Surrogate-model predictions

ML-HSE06 run on β-Si3N4, K_i–O_i (remark: shallow levels aren't counted) finished: trap level E_t − E_v (+/−) = 1.77 eV
ML-HSE06 run on o-HfO2 in Pca2_1, W_Hf–H_i (remark: shallow levels aren't counted) finished: trap level E_t − E_v (5−/7−) = 5.92 eV
surrogate HSE06 run on c-Si, Cr_i–Si_i (remark: shallow levels aren't counted) finished: trap level E_t − E_v (+/0) = 0.42 eV
ML-predicted HSE06 run on beta-SiC, C_Si–W_C (remark: shallow levels aren't counted) finished: trap level E_t − E_v (2+/+) = 1.23 eV
estimated HSE06 run on HfZrO4 in Pc, Ca_Hf–Zr_i, ordered alloy structure (remark: shallow levels aren't counted) finished: trap level E_t − E_v (3−/4−) = 5.47 eV